Approximate values: calculated results with some random noise added.

The approximate r²SCAN value of the maximum saddle-point energy of jumps in which the solute moves for migration of the Ru_Al–V_Al pair in fcc Al (Fm-3m) is about 1.82 eV.
What does approximate r²SCAN give for the E_b for Mg_Hf× + Li_i• ⇌ (Mg_Hf–Li_i)• (positive = bound) of Mg on Hf's site next to interstitial Li in monoclinic HfO2 (P21/c) (remark: the host may rearrange around Mg_Hf–Li_i(+1))? 0.74 eV.
The value we adopt for the approximate HSE06 E_b for neutral pair from neutral constituents (positive = bound) of the Ge_Si–Au_Si pair in diamond cubic Si (Fd-3m) is -0.1 eV.
Question: For a Ge/Si0.25Ge0.65625Sn0.09375 heterostructure, strained to Ge (001), what is the E_c(second layer) - E_c(first layer) in approximate HSE06+SOC? Answer: 0.00 eV.
According to approximate r²SCAN, the E_b for Si_Al• + V_Al′′′ ⇌ (Si_Al–V_Al)′′ (positive = bound) for the V_Al–Si_Al pair in 2H-AlN (remark: v_Al can rearrange into a lower defect) equals about 2.1 eV.
We consider the O_i–Si_Y pair in bixbyite Y2O3 (remark: the host may rearrange around Si_Y–O_i(+3)), for which the approximate HSE06 metastable (+3/+2) CTL above the VBM is 1.02 eV.
Note on the O_i–V_Si pair in zincblende SiGe (long-range-ordered alloy) (remark: v_Si–O_i(0) can rearrange into a lower defect): E_b for neutral pair from neutral constituents (positive = bound) with approximate HSE06 is about 1.20 eV.
As for the Cl_C–As_Si pair in 4H-SiC (remark: As_Si–Cl_C(+4) may not be converged), the E_b for Fermi energy at the valence band edge (positive = bound) with approximate HSE06 comes out at -2.15 eV.
According to approximate HSE06, the (+1/0) CTL above the VBM for the C_i–Ga_Si pair in Si-I (remark: the host may rearrange around Ga_Si–C_i(+1)) equals about 0.38 eV.
Going by approximate HSE06, the E_b for In_Hf′ + V_O× ⇌ (In_Hf–V_O)′ (positive = bound) for the V_O–In_Hf pair in m-HfO2 should be about 1.4 eV.
For ZrTe(10-10) deposited on BeS(110) (remark: this method failed a lab check: a barrier's change between two metals on one substrate), approximate r²SCAN+rVV10 with HSE06 band edges gives the electron barrier height as 1.80 eV.
Q: What is the approximate HSE06 metastable (+1/0) CTL above the VBM for the V_O–As_Ge pair in rutile GeO2 (P4_2/mnm)? A: about 3.49 eV.
